ML estimates for real and hypothetical materials (not simulated directly):

ML-r2SCAN+rVV10 shifted to the HSE06 gap gives Ba2 P4 Rb4 Sn1 (Cc, monoclinic) a n_c(589 nm) of 2.99. ML-DFT (r2SCAN) predicts that Ag7 Ta1 (P-6m2, hexagonal) has a minimum unscreened plasma energy over polarizations of 3.87 eV. ML-hybrid DFT (HSE06) gives Ag1 Ce1 F5 (C2/c, monoclinic) a predicted smallest direct gap including spin–orbit coupling (SOC) of 2.24 eV. ML-DFT (r2SCAN) predicts that Cs3 F4 K1 (C2/m, monoclinic) has a m_dh* of 9.7 m0. ML-DFT (r2SCAN) predicts that Nb2 Ta7 W23 (C2/m, monoclinic) has a density of states at the Fermi energy of 0.355 per eV per atom. ML-DFT (r2SCAN) gives Cl1 Cs3 Ge2 I2 O24 S4 (P-1, triclinic) a C33 of 44 GPa. ML-r2SCAN+rVV10 gives La3 S6 Sb1 (Cmc21, orthorhombic) a m_dh* of 2.99 m0. ML-DFT (r2SCAN) predicts that Cu2 Ni2 Sc1 Zn1 (Cmmm, orthorhombic) has a Poisson's ratio of 0.311. ML-hybrid DFT (HSE06) predicts that Mg7 Ni2 O10 (C2, monoclinic) has a magnetisation μ_0M of 0.007 T. ML-DFT (r2SCAN) gives Ag1 Hf1 Ni1 (I4mm, tetragonal) a reflectance at 650 nm of 44.1 %. ML-r2SCAN with spin–orbit coupling predicts that As1 Ca2 P3 Sn2 (C2, monoclinic) has a magnitude of the valence-band spin splitting of 0.98 meV. ML-DFT (r2SCAN) gives Ca1 In3 Ir4 Mg1 (Imm2, orthorhombic) a transverse elastic wave velocity v_t of 2.16 km/s. ML-DFT (r2SCAN) predicts that La2Al2Zn (Immm) has an interband contribution to ε_2 at 1 eV of 34.3. ML-DFT (r2SCAN) gives YMo4Zr6 (P42/mnm) an interband contribution to ε_2 at 2 eV of 24.7. ML-DFT (r2SCAN) gives Mg1 O8 S2 Zn1 (R-3, rhombohedral) a predicted a_V (lowest direct gap) of -5.79 eV. ML-r2SCAN+rVV10 gives K3 Pu1 Se6 U2 (C2/m, monoclinic) a current spin polarization of 100 %. ML-r2SCAN+rVV10 predicts that Sb4 Y2 Zn1 (P-4m2, tetragonal) has a root mean square (RMS) electron velocity on the Fermi surface of 9.3 ×10⁵ m/s. ML-DFT (r2SCAN) predicts that Be1 Hg1 Se2 (Pna21, orthorhombic) has a Fröhlich α (holes) of 1.20. ML-r2SCAN+U predicts that Ca2V2O7 (Fd-3m) has a C44 of 105.4 GPa. ML-r2SCAN with HSE06's shift gives glassy Si0.55Ca0.17Al0.14Ti0.14O1.76 (remark: a learned potential made the glass; this method failed a lab check) a refractive index at 633 nm of 1.647. ML-r2SCAN+rVV10 shifted to the HSE06 gap predicts that C10H9ClO3 (P-1, triclinic) has an energy at which direct absorption first reaches 1 per micrometre of 3.76 eV. ML-DFT (r2SCAN) gives Ag1 Ir3 (P-6m2, hexagonal) a spin polarization at the Fermi level of -8 %. ML-DFT (r2SCAN) predicts that Au2Ti3Fe6Mn2Sn3 (R-3m) has an abs(P(E_F)) of 14.0 %. ML-DFT (r2SCAN) gives Sr1 Zr3 (R-3m, rhombohedral) a −ε_1/ε_2 at 633 nm of 0.17. ML-DFT (r2SCAN) predicts that Mn3Ni (I4/mmm) has an interband contribution to ε_2 at 1 eV of 25.7. ML-hybrid DFT (HSE06) gives Cs7POs3O2F20 (Ama2) a n_max − n_min of 0.027. ML-DFT (r2SCAN) predicts that Ag2 Al6 Si1 (P4/mmm, tetragonal) has a mean sound speed of 2.99 km/s. ML-r2SCAN+rVV10 gives Bi4 Si1 Te8 (F-43m, cubic) (absolute temperature 300 K) a median heat-carrier MFP of 23.2 nm. ML-DFT (r2SCAN) predicts that LiY4Ni3 (I4/mmm) has an interband contribution to ε_2 at 1.25 eV of 14.7. ML-r2SCAN with spin–orbit coupling gives SnGeS2 (Pn-3m) an electronic band gap at the r2SCAN+SOC level of 0.49 eV. ML-r2SCAN+rVV10 with HSE06 band edges predicts that ZnCl2 (010) (Pna21) grown on ZnO (10-10) (P63mc) has an electron barrier from ZnO into ZnCl2 of 2.11 eV. ML-DFT (r2SCAN) gives Bi3 In5 S4 Se8 (P-1, triclinic) a F_vib(100 K) of 17.3 meV atom⁻¹.